Task: estimate the ML-r2SCAN+rVV10 with HSE06 band edges result for a cubic NaF (100)/tetragonal Ga2AsP (112) [zincblende (110)] heterostructure.
Answer: valence band offset (NaF relative to Ga2AsP) -4.85 eV

Q: What does ML-DFT (r2SCAN) give for Rb4Ru(CO2)6 in R-3?
A: The electronic contribution to the dielectric constant is 2.53.

Task: estimate the ML-DFT (r2SCAN) result for the Y3Sc3IrTe2 (10-10) surface in P-62m.
Answer: surface energy σ 0.80 J/m²

Q: What does ML-r2SCAN+rVV10 give for non-crystalline Se8Ta13Te79 (remark: a learned potential made the glass)?
A: The tensile modulus is 21.4 GPa.